ML-r2SCAN+rVV10 gives P8H17N3O4 in No. 4 a hole mass of 6 m_e.
ML-r2SCAN+rVV10, without spin-orbit coupling, averaged at 300 K, over all directions gives BaPr2Sc2O7 in Cmc21 a mean hole mass of 4 mₑ.
ML-r2SCAN+rVV10, averaged at 300 K gives CuCdF4 in I41/amd a mean hole mass of 12 mₑ.
ML-r2SCAN+rVV10 predicts that ClH4Mg(HSeO4)(SeO4)·2H2O in No. 2 has a hole mass of 13 m_e.
ML-r²SCAN predicts that LiGaF6 in R-3 has a hole mass of 12 m_e.
ML-r2SCAN+rVV10 predicts that K8HBr3Cl4 in No. 166 has a hole mass of 18 m_e.
ML-r²SCAN predicts that CaC2O4 (calcium oxalate) in No. 12 has a hole mass of 4 m_e.
ML-r2SCAN+rVV10 predicts that C9H4Ag2Cl2O3 in No. 15 has a hole mass of 4 m_e.
ML-r2SCAN+rVV10 predicts that PbLiRb2Cl5 in No. 25 has a hole mass of 1.0 m_e.
ML-r²SCAN gives Ba(HF2)F in Cmce a hole mass of 6 m_e.
ML-r2SCAN+U gives Ti2Ni2S7 in No. 146 a hole mass of 1.5 m_e.
ML-r²SCAN gives SrTeF6 in C2/m a hole mass of 1.8 m_e.
ML-r²SCAN gives MnPt3O8 in R-3m a hole mass of 5 m_e.
ML-r2SCAN+U predicts that AlCoMgO4 in No. 74 has a hole mass of 3.2 m_e.
ML-r2SCAN+rVV10 predicts that K3LiGa2S5 in R-3c has a hole mass of 3 m_e.
ML-r2SCAN+rVV10 gives NaLi2LaBr6 in P21/m a hole mass of 2.2 m_e.
ML-r²SCAN predicts that Cs2NaCo(CN)6 in P21/c has a hole mass of 16 m_e.
ML-r²SCAN predicts that Ta4TiSr3O15 in No. 1 has a hole mass of 3 m_e.
ML-HSE predicts that Cr2V3O12 in No. 148 has a hole mass of 7 m_e.
ML-r2SCAN+rVV10, without spin-orbit coupling, averaged at 300 K, over all directions predicts that Ca3UO6 (tricalcium uranate) in No. 148 has a mean hole mass of 5 mₑ.
ML-r2SCAN+rVV10 predicts that C7H14N4O3 in No. 11 has a hole mass of 8 m_e.
ML-r2SCAN+rVV10 gives C12H12CuN2O2S in No. 2 a hole mass of 12 m_e.
ML-r2SCAN+U+rVV10 predicts that Tl2MgVF6 in Fm-3m has a hole mass of 31 m_e.
ML-r²SCAN predicts that RhUGd2Na3O9 in No. 148 has a hole mass of 6 m_e.